According to an ML model of a dielectric-dependent hybrid + spin-orbit coupling, KNbO3/BaZrO3 on PrScO3(001) (remark: this method failed a lab check) has a hole barrier from the first layer into the second of 0.44 eV. At the ML-r2SCAN level, C14H32N2O8P2 (P-1) shows a mean lattice thermal conductivity with one isotope of each element at 300 K by the Boltzmann equation in r2SCAN of 1.44 W/(m K).